Rough figures, taken from calculations and perturbed at random.

The value we adopt for the approximate HSE06 binding energy (positive if they attract) (between neutral defects) of Al on Si's site next to a vacancy of O in HfSiO4 (I41/amd) is about 3.2 eV.
Method: approximate HSE06; property: transition level below conduction band (0/-2); structure: the H–F complex (H<sub>i</sub>–F<sub>i</sub>) in monoclinic hafnium dioxide (remark: F_i–H_i can rearrange into a lower defect); value: 1.16 eV.
Next is the SiGe (Ge fraction 0.5625)/SiGe (Ge fraction 0.34375) heterojunction, strained to Si<sub>0.25</sub>Ge<sub>0.75</sub> (001), where approximate HSE06 with spin–orbit coupling puts the electron barrier from the first layer into the second at about -0.3 eV.
With the approximate r2SCAN functional, the free energy of segregation to grain boundaries for Pd in Rh at 450 K works out to about -0.23 eV.
We report the approximate HSE06 with spin–orbit coupling segregation energy from the bulk for the Al-for-Si substitution at plane 3, site 1 (4-fold coordinated by Si) in a-Ti<sub>0.50</sub>Si<sub>0.50</sub>-on-Si contact sample 11 as -0.78 eV.
Within approximate PBE0, the binding energy (positive if they attract) (As_Si(+1) + C_Si(0) → As_Si–C_Si(+1)) for the C–As complex (C<sub>Si</sub>–As<sub>Si</sub>) in quartz (silicon dioxide) (P3<sub>2</sub>21) comes to 0.45 eV.
For the migration barrier (in all three dimensions) for vacancy-assisted diffusion of substitutional Mo on Ti sites in C54 titanium disilicide (Fddd) (remark: In r2SCAN the search met a form with two or more host atoms on other elements' sites, 1.2 eV under the path's top), the approximate r2SCAN value is 5.16 eV.
Turning to 1L MoS<sub>2</sub> supported on Nb(110), the approximate r2SCAN+rVV10 unrelaxed work of separation amounts to about 2.28 J/m².
In this work, the transition level above valence band (0/-2) for the H–F complex (H<sub>i</sub>–F<sub>O</sub>) in alpha-quartz silicon dioxide at the approximate HSE06 level is 7.56 eV.
Turning to the iridium Σ19(331) boundary with O incorporated interstitially at position no. 1, the approximate r2SCAN segregation energy per defect amounts to about -1.44 eV.
At the approximate r2SCAN with HSE06 band edges level, the hole barrier for the AlN(0001)–ZrCr<sub>2</sub> interface (remark: this method failed its lab check) is about 3.36 eV.
When the Li–Zr complex (Li<sub>i</sub>–Zr<sub>Hf</sub>) in baddeleyite-type hafnium dioxide (remark: some electrons of Zr_Hf–Li_i(0) may be the host's own) is treated with approximate HSE06, the binding energy (positive if they attract) (Zr_Hf(0) + Li_i(0) → Zr_Hf–Li_i(0)) is 0.3 eV.
With approximate HSE06, the binding energy (positive if they attract) (between neutral defects) for the Si–C complex (Si<sub>Ga</sub>–C<sub>O</sub>) in beta-gallia (C2/m) is 1.7 eV.
Approximate HSE06 binding energy (positive if they attract) (between neutral defects) for the Li–S complex (Li<sub>i</sub>–S<sub>O</sub>) in monoclinic hafnium dioxide (P2<sub>1</sub>/c) (remark: some electrons of S_O–Li_i(0) may be the host's own; a level of S_O–Li_i may be missing): about 0.18 eV.
Based on approximate HSE06, the migration barrier (along [0 0 1]) for Ar diffusing interstitially in α-quartz germanium oxide (P3<sub>1</sub>21, q=0) is estimated at about 0.60 eV.
Density functional theory with approximate HSE06 puts the binding energy (positive if they attract) (between neutral defects) for the H–Sn complex (H<sub>i</sub>–Sn<sub>Si</sub>) in quartz (silicon dioxide) (P3<sub>2</sub>21) at 1.5 eV.
When W diffusing interstitially in ordered crystalline indium gallium zinc oxide (P2/m, q=+6) (remark: In r2SCAN a form with the displaced host atom further from the guest, or the host further rearranged, lies up to 2.0 eV below the lowest compact form) is treated with approximate r2SCAN, the upper bound on the migration barrier (within the (0 0 1) plane) is about 1.60 eV.
The approximate HSE06 value of the binding energy (positive if they attract) (between neutral defects) for the In–B complex (In<sub>Ga</sub>–B<sub>Ga</sub>) in zinc blende gallium(III) arsenide (F-43m) is -0.3 eV.
